Neural-network predictions for possibly hypothetical materials (not calculations)

tetragonal intermetallic ScMgSn2 in P4/mmm / ML-r²SCAN / modulus of rigidity 18.3 GPa
tetragonal barium gallium aluminum silicide BaGa4Al8Si in P4mm / ML-r²SCAN / modulus of rigidity 37.0 GPa
tetragonal Hf2InFe3SiC in P-4m2 / ML-PBEsol / modulus of rigidity 94 GPa
orthorhombic potassium titanium ruthenium oxide KTiRu2O6 in Cmcm / ML-r²SCAN / modulus of rigidity 28.6 GPa